Estimates, from a fitted model

# ML-estimated modulus of compression [GPa]; ML-estimated highest phonon frequency [cm^-1]
Fe0.06Pt0.94 is 290 202
TiCrFe is 180 346
K2CoAgAs2 is 29 302
Au1.9B0.1O3 is 100 790
Lu2Fe2S is 110 335
CeCoO3 is 160 598
Ti3GaCN is 200 667
Mg0.96Mn0.04O2H2 is 41 3979
ordered Ge0.25Si0.75Te is 30 378
BaH4Cl2O8 is 28 2221
KScGe3O8 is 74 942
Sc8C3N (R-3m) is 100 554
HfPt4As2 is 190 238
GeTi3 (Pm-3n) is 120 321
MgTa2C is 180 661
Fe1.9762Cr0.4338Sb0.35O4 is 170 742
Ho3Zr6P11 is 110 375
ZrNb2 is 140 231
PbBrO is 44 496
cobalt diboride is 260 888
Mn3Cu0.24Ag0.76N0.91 is 120 566
PrB2Fe2 is 120 632
CuTe6Br3 is 20 205
Lu6NbO12 is 160 782